- MgBr₂(0001) (P-3m1)/RbPrSe₂(0001) (R-3m): ML-r²SCAN+rVV10 with HSE06 band edges (remark: 4f levels left out) valence offset (film less substrate) -5.38 eV
- a-Ga₁₈Ge₂₅Te₅₇: ML-r²SCAN+rVV10 (remark: a learned potential made the glass) formation energy -0.09 eV/atom
- orthorhombic CaMgRu₆O₁₆ (#39): ML-PBEsol+U electronic permittivity 17.1
- monoclinic LaZn₁₁Ga (#12): ML-r²SCAN, quasi-harmonic to first order mean linear thermal expansion at 300 K by r2SCAN 19.6 10⁻⁶/K
- ZnTe(110) (F-43m) on top of SrH₂(011) (Pnma): ML-r²SCAN+rVV10 (remark: this method failed a lab check) work of separation 0.83 J/m²
- monolayer GaS on a Sc(10-10) electrode: ML-r²SCAN+rVV10 unrelaxed work of separation 6.75 J/m²
- Pt(111) (Fm-3m) on top of Na₃OCl(100) (Pm-3m): ML-r²SCAN+rVV10 (remark: this method failed a lab check) work of separation 1.49 J/m²
- Na₀.₅Ag₀.₅TaO₃/LaScO₃ interface on KNbO₃(001): an ML model of a dielectric-dependent hybrid + spin-orbit coupling (remark: this method failed a lab check) electron barrier from the first layer into the second 2.32 eV
- rhombohedral LaY₃Rh₄ (#166): ML-r²SCAN phonon-limited resistivity at 300 K 12.8 μΩ cm
- C2H7N7 (Pnma): ML-HSE predicted band gap 5.86 eV
- orthorhombic YAgGa₂ (#62): ML-r²SCAN plasma frequency 2.00 eV
- a-Ge₀.₄₈Zr₀.₄Si₀.₁₂O₂: ML-r²SCAN+rVV10 (remark: a learned potential made the glass) Young's modulus 82 GPa
- TaY on amorphous HfO2 with 4.5 O/nm² between them: ML-r²SCAN (remark: a learned potential made the glass) unrelaxed work of separation 3.58 J/m²
- Sn(100) on Mo-ended MoC(0001) (tungsten carbide structure): ML-r²SCAN+rVV10 (remark: this method failed a lab check) work of separation 3.09 J/m²
- (110) tetragonal Fe₃Ge₂ surface (#127): ML-BEEF-vdW, on RPBE's structures adsorption energy of S by BEEF-vdW -1.44 eV
- amorphous Co75Si25 oxide: ML-r²SCAN+rVV10 (remark: a learned potential made the glass) formation energy -2.05 eV/atom
- rhombohedral CaAl₂O(BO₃)₂ (#167), H interstitial (Hᵢ), in the growth that favours it most: ML-r²SCAN with HSE06 band edges (remark: further charges may be stable) formation energy with Fermi level in mid gap 1.45 eV
- a-Al₀.₆₈Hf₀.₂₄La₀.₀₈O₁.₆₂: ML-r²SCAN with HSE06's shift (remark: a learned potential made the glass; this method failed a lab check) predicted Tauc gap 6.01 eV
- monoclinic Co₂In₂OS₃ (#5), In vacancy (V_In), in the growth that favours it most: ML-r²SCAN+rVV10 with HSE06 band edges (remark: further charges may be stable) formation energy with Fermi level in mid gap 1.81 eV
- Ca2YBRuC2 (P2/m): ML-r²SCAN predicted band gap 0.00 eV
- amorphous SiO2/HfO2 with an oxide layer of 75% Sc and 25% Zr: ML-r²SCAN (remark: a learned potential made the glass; this method failed a lab check; the HfO2 is largely crystalline) threshold shift -0.099 V
- FePt(001) (P4/mmm)/SrCN₂(11-20) (R-3m) stack: ML-r²SCAN+rVV10 with HSE06 band edges (remark: this method failed a lab check) electron barrier 1.50 eV
- a-Al₀.₅₃Si₀.₃₃P₀.₁₄O₁.₈₀₅: ML-r²SCAN+rVV10 (remark: a learned potential made the glass) density 2.59 g/cm³
- (001) orthorhombic Er₂Ni₂Al surface (#71): ML-r²SCAN adsorption energy of O by r2SCAN -2.52 eV